Compound; Symmetry; Case; Theory; Remark; Result
ScVO2(SeO3)2; P21/c, No. 14; point defect Mg(Sc), in the growth limit that most favours this defect; ML-r2SCAN with HSE06 band edges; further charges may be stable; defect formation enthalpy with the Fermi energy at midgap 0.7 eV
film of RhAs on Si(001), with segregated Al; -; -; ML-r2SCAN with HSE06 band edges; this method failed a lab check; E_c − E_F at the interface 0.6 eV
La2YRh4Sb3; P-4m2, No. 115; -; ML-r²SCAN; -; predicted band-gap energy 0.0 eV
BeP2N4; Fd-3m, No. 227; -; ML-HSE; -; formation energy -0.6 eV/atom
HfCo4Ag; F-43m, No. 216; -; ML-r²SCAN; -; predicted band-gap energy 0.0 eV
Mo(110) on AlN(10−10) (wurtzite structure); -; -; ML-r2SCAN+rVV10; this method failed a lab check; W_sep 3.0 J m⁻²
TiZn7Fe8Ni16; Cm, No. 8; -; ML-r²SCAN; -; intraband plasma frequency 4.2 eV
(100) ScHf2CN2 surface; Pmma, No. 51; -; ML-r2SCAN+rVV10; -; electron work function 2.4 eV
In0.625Ga0.375As0.25P0.75/AlSb on GaAs(001); -; -; ML-HSE06 with spin–orbit coupling; this method failed a lab check; conduction band offset of AlSb with respect to In0.625Ga0.375As0.25P0.75 0.1 eV
Pt on c-BN(110); -; -; ML-r2SCAN with HSE06 band edges; this method failed a lab check; E_c − E_F at the interface 3.2 eV
glassy 81.4SnO2·10.2In2O3·5.6GeO2·2.8Al2O3; -; -; ML-r2SCAN+rVV10; a learned potential made the glass; Young's modulus 125 GPa
YMnRuP2; I-4m2; -; ML-r²SCAN; -; K_0 137 GPa
Y2Mg2Te3Au2S3; P-1, No. 2; -; ML-r²SCAN; -; formation energy -1.3 eV/atom
SrMn2P2; I4/mmm, No. 139; -; ML-r2SCAN and HSE06; -; ion-clamped dielectric constant 10
RuAl(110)/single-layer SnS; -; -; ML-r2SCAN+rVV10 with HSE06 band edges; this method failed a lab check; E_c − E_F at the interface 0.9 eV
CaYNi8C2; P6/mmm; neutral C vacancy, C-rich; ML-r²SCAN; -; defect formation enthalpy ΔH_f 0.6 eV
BAgO2; R-3m; -; ML-r2SCAN and HSE06; -; low-frequency dielectric constant 6.1
AlTaWO7; C2/m; -; ML-r2SCAN+U and HSE06; -; low-frequency dielectric constant 19
amorphous Al57As43 oxynitride with 9% N; -; -; ML-r²SCAN; a learned potential made the glass; predicted electronic band gap taking tail states into account 3.2 eV
Cs3GaTe3; C2/m, No. 12; -; ML-r2SCAN+rVV10; without LO-TO splitting; highest Γ-point phonon frequency 210 1/cm
Cs3Sc3Zn3Pt2Se11; P21/c, No. 14; -; ML-r²SCAN; -; formation energy -1.3 eV/atom
crystalline MoTa deposited on SiO2; -; -; ML-r²SCAN; "a learned potential made the glass; this method failed a lab check"; effective metal work function 4.2 eV
(11-20) Cd5TeSe4 surface; R3m, No. 160; from the bulk band edges; ML-r²SCAN; -; valence band maximum below the vacuum level 5.4 eV
SrLaCuTe2S; Cmcm, No. 63; -; ML-r²SCAN; -; r2SCAN-calculated ε_inf 7.7